At the ML-r2SCAN+rVV10 level, rhombohedral trifluoride-structured AlF<sub>3</sub>(01−12) with an AgMg(110) overlayer (remark: this method failed a lab check) shows a contact angle of 109 degrees.

At the ML-r2SCAN+rVV10 level, rock salt-structured KBr(110) with a Sb(0001) overlayer (remark: this method failed a lab check) shows a contact angle of 109 degrees.